Properties predicted by machine learning for materials that may not exist

AuCu3 deposited on germanium(001) / ML-r2SCAN with HSE06 band edges (remark: this method failed a lab check) / electron barrier: 0.59 eV
SrF2 (space group P42/mnm, no. 136), interstitial strontium diffusion, ion charge: 2, path: the easiest / ML-r2SCAN on a learned potential's paths / migration barrier: 0.83 eV
Sr2(BrO3)(OH)3 (space group P-62m, no. 189) / ML-r2SCAN / static dielectric constant: 9.8
Ba3ZnO4 (space group Pnma) / ML-HSE06 / estimated band gap: 4.38 eV
WS2 (space group P63/mmc), Fe on W's site / ML-r2SCAN+rVV10 with HSE06 band edges (remark: further charges may be stable) / transition level above valence band (+1/0): 0.17 eV
amorphous Hf90Y10 oxynitride with 62% N / ML-r2SCAN+rVV10 (remark: a learned potential made the glass) / Young's modulus: 160 GPa
BaIr(PO4)2 (space group P-1, no. 2) / ML-r2SCAN+U / shear modulus: 37.8 GPa
amorphous Zr51B28Co21 / ML-r2SCAN (remark: a learned potential made the glass) / formation energy: -0.26 eV/atom
W9Se6S11 (space group C2/m, no. 12) / ML-r2SCAN+rVV10 / hole mass: 0.94 m_e
amorphous Ge63N16Ti13Bi8 oxide / ML-r2SCAN with HSE06's shift (remark: a learned potential made the glass; this method failed a lab check) / estimated Tauc gap: 4.53 eV
Y2ZrNi9(10-14) surface (space group R-3m, no. 166) / ML-r2SCAN / surface energy: 1.98 J/m2
MgGeN2 (space group Pmc21, no. 26) / ML-HSE06 with spin-orbit coupling where it matters, over all directions / mean electron effective mass: 0.259 m_e
AgV(SO4)2 (space group R-3, no. 148) / ML-HSE06 / electronic permittivity: 3.11
Sc9Ba3O2 (space group P-3m1, no. 164), pair of Ba_Sc and Sc_Ba antisite defects, charge: 0 / ML-r2SCAN / energy to exchange two nearby atoms: 1.62 eV
CaHfN2 (space group R-3m, no. 166) / ML-G0W0 with spin-orbit coupling / estimated band gap: 1.48 eV
AgCoO2 (space group R-3m, no. 166), Ag_i / ML-r2SCAN with HSE06 band edges (remark: further charges may be stable) / transition level above valence band (+1/0): 2.24 eV